ML estimates for materials that may not exist (not first-principles results).

Crystal	Symmetry	Theory	Remark	Result
ML MoSe2/TaS2	-	ML-r2SCAN+rVV10	-	unrelaxed work of separation W_sep 0.35 J m-2
β-Al1.25In0.25Ga0.5O3/β-Al0.25Ga1.75O3 on β-Al0.5In0.5GaO3(010)	-	an ML model of a dielectric-dependent hybrid with spin–orbit coupling	this method failed a lab check	hole barrier from the first layer into the second layer -0.20 eV
a-Te66Se21Sb10Ge3	-	an ML model of a learned potential	-	volumetric mass density 5.56 g/cm³
a-S41Se30Ge23Si6	-	ML-r2SCAN+rVV10	a learned potential made the glass	volumetric mass density 3.07 g/cm³
Mn11Th3B4	P6/mmm, no. 191	ML-DFT-r2SCAN	-	formation enthalpy -0.18 eV per atom
NbMnGe contact to H-terminated diamond(100)	-	ML-DFT-r2SCAN	-	interfacial energy 2.43 J m-2
(0 0 1) NiCaBi surface	Pnma, no. 62	ML-DFT-r2SCAN	-	vacuum work function 3.00 eV
Ni8Ir5Mo2	Cmmm, no. 65	ML-DFT-r2SCAN	-	formation enthalpy -0.06 eV per atom